Surrogate-model predictions

Compound, Symmetry, Case, Theory, Result
θ-Al2O3, No. 12, gallium–rhenium complex (Ga_O–Re_Al), ML-predicted hybrid DFT (HSE06), E_bind for Ga_O[5+] + Re_Al[2+] ⇌ (Ga_O–Re_Al)[7+] (positive = bound) -2.72 eV
CuAu-type InGaAs2, -, "calcium–scandium complex (Ca_Ga–Sc_Ga), modeled as an ordered alloy", estimated hybrid DFT (HSE06), E_bind for Fermi level in the middle of the gap (positive = bound) -0.06 eV
monoclinic InGaZnO4, No. 10, "silver–vacancy complex (Ag_Ga–V_In), modeled as an ordered alloy", estimated hybrid DFT (HSE06), E_bind for Ag_Ga[−] + V_In[0] ⇌ (Ag_Ga–V_In)[−] (positive = bound) 0.94 eV
monoclinic ZrO2, -, barium–iron complex (Ba_Zr–Fe_i), ML-predicted hybrid DFT (HSE06), E_bind for Fermi level at the host's own trapped hole's level (positive = bound) -0.34 eV
α-quartz SiO2, P3221, Na on Si's site next to interstitial F, estimated hybrid DFT (HSE06), E_bind for neutral defects (positive = bound) 2.49 eV
zinc-blende InP, No. 216, selenium–fluorine complex (Se_P–F_i), surrogate hybrid DFT (HSE06), E_bind for Se_P[+] + F_i[−] ⇌ (Se_P–F_i)[0] (positive = bound) 0.43 eV
3C-SiC, F-43m, B on C's site next to Be on Si's site, estimated hybrid DFT (HSE06), E_bind for B_C[+] + Be_Si[0] + h⁺ ⇌ (B_C–Be_Si)[2+] (positive = bound) 2.46 eV
2H-MoS2, No. 194, tellurium–zinc complex (Te_S–Zn_Mo), ML-estimated hybrid DFT (HSE06), E_bind for Fermi level in the middle of the gap (positive = bound) 0.42 eV
diamond-cubic Ge, -, carbon–copper complex (C_Ge–Cu_i), ML-hybrid DFT (HSE06), E_bind for neutral defects (positive = bound) 0.03 eV
cuprite Cu2O, -, iron–vacancy complex (Fe_Cu–V_Cu), surrogate hybrid DFT (HSE06), E_bind for Fermi level at the conduction band minimum (positive = bound) 0.16 eV
zinc-blende ZnTe, -, aluminum–antimony complex (Al_Zn–Sb_Zn), ML-hybrid DFT (HSE06), E_bind for Al_Zn[+] + Sb_Zn[−] ⇌ (Al_Zn–Sb_Zn)[0] (positive = bound) 0.49 eV
bixbyite In2O3, No. 206, nitrogen–titanium complex (N_O–Ti_In), ML-estimated hybrid DFT (HSE06), E_bind for neutral defects (positive = bound) 1.24 eV
cubic Y2O3, -, iron–tellurium complex (Fe_Y–Te_O), ML-estimated hybrid DFT (HSE06), E_bind for Fe_Y[+] + Te_O[3+] ⇌ (Fe_Y–Te_O)[4+] (positive = bound) 1.44 eV
hexagonal GaN, -, silver–tantalum complex (Ag_Ga–Ta_Ga), ML-hybrid DFT (HSE06), E_bind for neutral defects (positive = bound) 5.02 eV
tetragonal SnO, -, phosphorus–yttrium complex (P_O–Y_Sn), ML-hybrid DFT (HSE06), E_bind for Fermi level at the valence band maximum (positive = bound) 0.3 eV
beta-Ga2O3, C2/m, Hf on Ga's site next to interstitial Cr, ML-estimated hybrid DFT (HSE06), E_bind for Hf_Ga[+] + Cr_i[3+] ⇌ (Hf_Ga–Cr_i)[4+] (positive = bound) -1.22 eV